Formula, Theory, Remark, Work of separation W_sep [J/m2]
monoclinic Y2Si2O7 (110)/monoclinic ScTaO4 (010) interface, ML-r2SCAN+rVV10, this method failed a lab check, 1.64
trigonal ZrTe2 (0001)/tetragonal Nd2O2Te (102) interface, ML-r2SCAN+rVV10, this method failed a lab check, 0.52
P-3m1 SrZn2P2(0001) on Fm-3m RbI(110), ML-r2SCAN+rVV10, this method failed a lab check, 0.33
Fm-3m Co(100) on P42/mbc PdSe(001), ML-r2SCAN+rVV10, this method failed a lab check, 2.41